Estimated by a model fitted to DFT

ML-predicted r²SCAN+rVV10 run on cuprite Cu₂O(110)/tetragonal Cu₂CdSiTe₄(110) finished: interface separation energy = 1.2 J m⁻²
ML-predicted r²SCAN+rVV10 run on cubic Cu₃Au(110)/tetragonal Pd₄S(001) finished: interface separation energy = 3.6 J m⁻²
ML-predicted r²SCAN+rVV10 run on orthorhombic SrNbO₃(100)/cubic Cu₃TaSe₄(110) (remark: this method failed a lab check: work of separation) finished: interface separation energy = 1.5 J m⁻²
ML-predicted r²SCAN+rVV10 run on cubic RuAl(110)/rhombohedral RbYS₂(11-20) (remark: this method failed a lab check: work of separation) finished: interface separation energy = 1.2 J m⁻²
ML-predicted r²SCAN+rVV10 run on WC-type ZrTe(10-11)/tetragonal Ta₅Ge₃(110) finished: interface separation energy = 3 J m⁻²
ML-predicted r²SCAN+rVV10 run on C15 NdPt₂(110)/hexagonal Hf(10-11) finished: interface separation energy = 4.1 J m⁻²
ML-predicted r²SCAN+rVV10 run on monoclinic NdS₂(010)/tetragonal Cu₂CdSnS₄(001) finished: interface separation energy = 0.8 J m⁻²
ML-predicted r²SCAN+rVV10 run on γ′-Cu₃Al(001)/wurtz-stannite AgCd₂GaS₄(010) (remark: this method failed a lab check: work of separation) finished: interface separation energy = 1.2 J m⁻²
ML-predicted r²SCAN+rVV10 run on P4/mmm PdHg(110) on Im-3m W(111) finished: interface separation energy = 3.2 J m⁻²
ML-predicted r²SCAN+rVV10 run on Pm-3m ZrRh3(100) on R-3 Pd20Te7(01-12) finished: interface separation energy = 3.5 J m⁻²
ML-predicted r²SCAN+rVV10 run on F-43m CuBr(100) on Fd-3m C(100) finished: interface separation energy = 2 J m⁻²
ML-predicted r²SCAN+rVV10 run on cubic LaRh₂(100)/hexagonal GaN(11-20) (remark: this method failed a lab check: work of separation) finished: interface separation energy = 2.3 J m⁻²
ML-predicted r²SCAN+rVV10 run on Ibam SiS2(010) on I-4 Cu2ZnSnS4(100) finished: interface separation energy = 0.2 J m⁻²
ML-predicted r²SCAN+rVV10 run on I4/mmm TaNi2(001) on F-43m NdPdBi(100) (remark: this method failed a lab check: work of separation) finished: interface separation energy = 2.6 J m⁻²
ML-predicted r²SCAN+rVV10 run on hexagonal TaSi₂(0001)/monoclinic Te₂O₅(100) (remark: this method failed a lab check: work of separation) finished: interface separation energy = 3.2 J m⁻²
ML-predicted r²SCAN+rVV10 run on B-terminated TaB₂(0001)–CuAu(101) interface (remark: this method has passed no lab check, and failed one on pairs that react) finished: work of interfacial separation per unit area = 2.5 J m⁻²